formula, symmetry, theory, ρ_calc [g/cc]
rhombohedral Ca6Zr7Pt(BO3)14, #148, ML-r2SCAN, 4.1